Machine-learning estimates, not calculations

Crystal; Symmetry; Case; Theory; Remark; Result
2H-Se2W; -; Li incorporated on the W sublattice complexed with Ni at an interstitial site (Li_W–Ni_i); estimated HSE06; shallow levels aren't counted; charge-state transition level (0/+) referenced to the VBM 0.03 eV
monoclinic HfO2; P2_1/c; Be incorporated on the Hf sublattice complexed with Be incorporated on the Hf sublattice (BeHf–BeHf); ML-predicted HSE06; -; pair binding energy ((Be_Hf-Be_Hf)^{2-} from Be_Hf^{2-} + Be_Hf^{0}, positive = bound) 1.32 eV
wurtzite AlN; P6_3mc; Mn incorporated on the Al sublattice complexed with a N vacancy (MnAl–VN); ML-HSE06; -; pair binding energy (neutral pair from neutral constituents, positive = bound) 3.46 eV
c-In2O3; -; N incorporated on the O sublattice complexed with P incorporated on the O sublattice (NO–PO); estimated HSE06; shallow levels aren't counted; charge-state transition level (4+/5+) under the CBM 2.47 eV
beta-Ga2O3; C2/m; Mo incorporated on the Ga sublattice complexed with Sn incorporated on the Ga sublattice (MoGa–SnGa); estimated HSE06; -; pair binding energy (neutral pair from neutral constituents, positive = bound) -0.03 eV
wurtzite BeO; P6_3mc; Ba incorporated on the Be sublattice complexed with F at an interstitial site (Ba_Be–F_i); ML-HSE06; shallow levels aren't counted; charge-state transition level (5-/3-) referenced to the VBM 9.4 eV
InP (indium phosphide); F-43m; diffusion of interstitial Se, zinc-blende, q=+1; ML-predicted r2SCAN; -; migration barrier 1.11 eV
2H-S2W; P6_3/mmc; Mg incorporated on the W sublattice complexed with Nb incorporated on the W sublattice (MgW–NbW); ML-HSE06; shallow levels aren't counted; charge-state transition level (4-/3-) referenced to the VBM 1.4 eV